Surrogate-model predictions

ML-predicted r2SCAN+rVV10 predicts that RbBr(110) (Fm-3m) covered by ZnSe(110) (F-43m) has an interface separation energy of 0.27 J/m2.
ML-predicted r2SCAN+rVV10 gives I4/mmm In(001) on I-42d CuInS2(101) (remark: this method failed a lab check: work of separation) an interface separation energy of 0.95 J/m2.
ML-predicted r2SCAN+rVV10 gives P63/mmc CuS(0001) on P-3m1 CaMg2As2(10-11) (remark: this method failed a lab check: work of separation) an interface separation energy of 0.96 J/m2.
ML-predicted r2SCAN+rVV10 predicts that Sm2O2S(0001) (P-3m1) covered by CdSe(11-20) (P6_3mc) has an interface separation energy of 0.58 J/m2.
ML-predicted r2SCAN+rVV10 gives PtIn2(111) (Fm-3m) covered by SmRh(110) (Pm-3m) an interface separation energy of 1.97 J/m2.
ML-predicted r2SCAN+rVV10 gives MnF2(101) (P4_2/mnm) covered by 4H SiC(10-10) an interface separation energy of 1.98 J/m2.
ML-predicted r2SCAN+rVV10 gives P-3m1 Pr2O3(0001) on P42/mnm ZnF2(110) an interface separation energy of 1.44 J/m2.
ML-predicted r2SCAN+rVV10 predicts that YAlO3(100) (Pnma) covered by LaPd3(110) (Pm-3m) (remark: this method failed a lab check: work of separation) has an interface separation energy of 1.47 J/m2.